Surrogate-model predictions

## α-aluminum oxide, Cl-S pair (Cl_O–S_O)
ML-predicted hybrid DFT (HSE06) results
Eb (positive if bound) for neutral defects: 0.43 eV

## wurtzite beryllium oxide (P6_3mc, #186), Cl-Co pair (Cl_O–Co_i)
surrogate hybrid DFT (HSE06) results
Eb (positive if bound) for Fermi energy at mid-gap: -0.67 eV

## cubic copper(I) oxide (Pn-3m, #224), La-Ti pair (La_Cu–Ti_Cu)
ML-hybrid DFT (HSE06) results
Eb (positive if bound) for neutral defects: 0.2 eV

## gallium antimonide, B-Zn pair (B_Ga–Zn_Ga)
ML-hybrid DFT (HSE06) results
Eb (positive if bound) for Fermi energy at mid-gap: 0.01 eV

## beta-Si3N4 (P63/m), Ga on N's site next to Zn on Si's site
ML-hybrid DFT (HSE06) results
Eb (positive if bound) for Fermi energy at the valence band edge: 5.16 eV

## 2H-WS2 (P63/mmc), Al on W's site next to interstitial Cu
surrogate hybrid DFT (HSE06) results
Eb (positive if bound) for Fermi energy at the valence band edge: 0.81 eV

## indium phosphide, Mg-Zr pair (Mg_In–Zr_In)
surrogate hybrid DFT (HSE06) results
Eb (positive if bound) for neutral defects: 1.63 eV

## zinc-blende ZnS (F-43m, #216), As-vacancy pair (As_Zn–Va_Zn)
estimated hybrid DFT (HSE06) results
Eb (positive if bound) for Fermi energy at the valence band edge: 0.26 eV